- amorphous Si29Te48Se23: ML-HSE06 (remark: a learned potential made the glass) estimated Eg excluding tail states 1.99 eV
- Rh3Si7Y (space group R-3c, No. 167): ML-r2SCAN G 110 GPa
- 1L antimony telluride supported on hafnium nitride (100): ML-r2SCAN+rVV10 with HSE06 band edges (remark: this method failed a lab check) n-SBH -0.41 eV
- AgIn5K3Se11Tl (space group Pm, No. 6): ML-r2SCAN+rVV10 conduction-band effective mass 0.270 m_e
- ordered Zr0.25Ti0.75C (space group Pm-3m, No. 221): ML-r2SCAN, from the Fermi surface average plasma frequency ωp 3.49 eV
- ordered Mg0.5Hg0.5SnP2(102) surface (space group I-4, No. 82): ML-r2SCAN γ_surf 0.70 J/m^2
- amorphous SiO2/HfO2 with an oxide layer of 75% Nb and 25% Ge: ML-r2SCAN (remark: a learned potential made the glass; this method failed a lab check; the HfO2 is largely crystalline) ΔVth -0.188 V
- CuF3Li(010) surface (space group P21/c, No. 14), from the bulk band edges: ML-r2SCAN E_vac − E_VBM 6.82 eV
- SiTh (space group Fm-3m, No. 225): ML-r2SCAN+rVV10 G 46.4 GPa
- Ni4Th (space group Imma, No. 74): ML-r2SCAN estimated bandgap 0.00 eV
- Mn15Ni16Y(331) surface (space group Fm-3m, No. 225): ML-r2SCAN WF 3.95 eV
- B13Br3K6N12 (space group P-4, No. 81), potassium interstitial: ML-HSE06 (remark: further charges may be stable) (+1/0) CTL above the VBM 2.84 eV
- AsFe3N(301) surface (space group I4/mcm, No. 140): ML-r2SCAN γ_surf 1.00 J/m^2
- amorphous Pb69Si17Ti14 oxide: ML-r2SCAN+rVV10 (remark: a learned potential made the glass) gravimetric density 7.04 g/cm3
- ordered Rb0.5Li0.5GaCl4 (space group R-3, No. 148): ML-r2SCAN+rVV10 conduction-band effective mass 0.57 m_e
- In0.8125Al0.1875As/In0.1875Ga0.8125As0.8125P0.1875 heterostructure, pseudomorphic on InP(001): ML-HSE06+SOC (remark: this method failed a lab check) ΔEc (second layer relative to the first layer) 0.09 eV
- amorphous Co76B19Sc5: ML-r2SCAN (remark: a learned potential made the glass) formation energy per atom -0.01 eV per atom
- MgCrRh4Al6 (space group P-3m1): ML-r2SCAN G 80 GPa
- ordered Ge0.75Si0.25O2(001) surface (space group P-421m, No. 113), from the bulk band edges: ML-HSE06 E_vac − E_VBM 8.78 eV
- F5OTa2(112) surface (space group I4/mmm, No. 139): ML-r2SCAN γ_surf 0.56 J/m^2
- melt-quenched amorphous tantalum yttrium oxide (Y/(Ta+Y) = 0.24): ML-r2SCAN (remark: a learned potential made the glass) DC dielectric constant 18.7
- Ni4Ru3Zn2 (space group C2/m, No. 12): ML-r2SCAN heat of formation 0.01 eV per atom
- C18H20N2 (space group P21/c, No. 14): ML-HSE06 estimated bandgap 3.89 eV
- ThGe(100)/ruthenium ditelluride (100) Schottky contact: ML-r2SCAN+rVV10 with HSE06 band edges (remark: this method failed a lab check) n-SBH -0.38 eV